Output of a DFT surrogate for real and hypothetical materials:

We ran ML-r2SCAN on GdInTeO6 (P321) and found that its mean electron effective mass is 0.42 electron masses.
We ran ML-r²SCAN+rVV10 with HSE06 band edges on Fm-3m SnTe(100) on P-6m2 InSe(0001) and found that its valence offset (film less substrate) is 1.44 eV.
We ran ML-RPBE on the (1 0 0) surface plane of LaMgPt4 intermetallic (F-43m) and found that its adsorption energy of N by RPBE is 0.46 eV.
We ran ML-r²SCAN with HSE06's shift on amorphous Al0.56Hf0.35Zr0.09O1.72 (remark: a learned potential made the glass; this method failed a lab check) and found that its estimated Tauc gap is 5.63 eV.